Estimates for ideal, clean interfaces

Task: estimate the ML-predicted r2SCAN+rVV10 result for cubic NbC(100) grown on orthorhombic CaSnO3(001) (remark: this method failed a lab check: work of separation).
Answer: work of separation 1.8 J/m²

Q: What does ML-predicted r2SCAN+rVV10 give for cubic Y2O3(110) grown on cubic Cu3VS4(110)?
A: The work of separation is 1.1 J/m².